These calculated values have been blurred a little, so none is exact.

With exchange and correlation described by approximate r²SCAN, the segregation energy (from the interior of Si) for Tl in place of Ge or Si at the interface of Si on Si0.75Ge0.25(001) (0.83×10¹⁴ per cm²) (remark: the alloy is an ordered stand-in) is about -0.06 eV.
The top of the highest hop in which the guest moves that approximate r²SCAN assigns to vacancy-assisted diffusion of substitutional F on O sites in rhombohedral LaAlO3 (1+ charge state) (remark: At the highest saddle the closed shell isn't the lowest electronic state) is about 2.88 eV.
For a vacancy–F defect pair (VAl–FO) in α-Al2O3 (R-3c) (remark: the host may rearrange around F_O–v_Al(+1); v_Al can rearrange into a lower defect), the binding energy (positive if they attract) (F_O(+1) + v_Al(0) → F_O–v_Al(+1)) at the approximate HSE level of theory is about 0.97 eV.
Next is vacancy-assisted diffusion of substitutional vanadium on Ti sites in rock salt TiC (remark: The search reached its limit of time before it had tried every likely hop, so a lower path is likelier than usual; The C atoms round a vacancy of Ti can bond to each other in many ways, of which a search meets only some), where approximate r²SCAN puts the top of the highest hop in which the guest moves at 5.03 eV.
For Ru alloyed with F (T = 650 K), the approximate r²SCAN free energy of segregation to grain boundaries is about -1.90 eV.
Approximate PBE0 puts the binding energy (positive if they attract) (Lu_Hf(-1) + W_Hf(-1) → Lu_Hf–W_Hf(-2)) for a W–Lu defect pair (WHf–LuHf) in baddeleyite-type HfO2 at about -0.56 eV.
